CaBi2O4 (C2/c), Pb on Bi's site by ML-r2SCAN with HSE06 band edges (remark: further charges may be stable) -> transition level above valence band (0/-1) 1.10 eV
cubic bismuth germanate (I4̄3d), N_O by ML-hybrid DFT (HSE06) (remark: further charges may be stable) -> transition level above valence band (0/-1) 1.68 eV
trigonal Ag₂KSbS₄ (P3₂21), Sb_K by ML-r2SCAN with HSE06 band edges (remark: further charges may be stable) -> transition level above valence band (0/-1) 1.31 eV
monoclinic In₇YN₈ (Cm), Nᵢ by ML-r2SCAN with HSE06 band edges (remark: further charges may be stable) -> transition level above valence band (0/-1) 1.50 eV